Crystal	Space group	Functional	Interband ε2 (5 eV)
HfScMnRh₃	F-43m	ML-r2SCAN	12.0
Mg₂Zn₃₆Sn	I4/mmm	ML-r2SCAN	1.77
Hf₆Th₆InSnBi₄	P-4m2	ML-r2SCAN	10.0
Ti₃Hg₂SbPb₆	R-3m	ML-r2SCAN	6.42
Mn₂Zn₂RhIrAl₂	P-4m2	ML-r2SCAN	8.6
DyPd₂Si₂	I4/mmm	ML-r2SCAN	7.54
Lu₂Ni₃Si₅	Ibam	ML-r2SCAN	10.9
Y2ZnTe	Amm2	ML-r2SCAN	8.9